Rough figures, taken from calculations and perturbed at random

According to approximate hybrid DFT (HSE06), the (C_Si–Vac_Si) defect complex in 3C-SiC (remark: C_Si–v_Si can rearrange into a lower defect; v_Si can rearrange into a lower defect) has a binding energy (positive if they attract) (C_Si(0) + v_Si(-1) → C_Si–v_Si(-1)) of 0.29 eV.
At the approximate hybrid DFT (HSE06) level, the (Ta_Hf–Y_Hf) defect complex in polar orthorhombic HfO2 in #29 (remark: some electrons of Ta_Hf–Y_Hf(-3) may be the host's own) shows a transition level above valence band (-1/-3) of 5.25 eV.
At the approximate hybrid DFT (HSE06) level, Ca on Zr's site next to Cl on O's site in monoclinic ZrO2 in P21/c (remark: the host may rearrange around Ca_Zr–Cl_O(+2); a lower state of Ca_Zr–Cl_O(+2) may be missing; the host may rearrange around Ca_Zr(0)) shows a binding energy (positive if they attract) (Ca_Zr(0) + Cl_O(+2) → Ca_Zr–Cl_O(+2)) of 1.29 eV.
At the approximate hybrid DFT (HSE06) level, the (Cd_Ga–Sc_Ga) defect complex in wurtzite GaN shows a binding energy (positive if they attract) (Cd_Ga(-1) + Sc_Ga(0) → Cd_Ga–Sc_Ga(-1)) of 0.28 eV.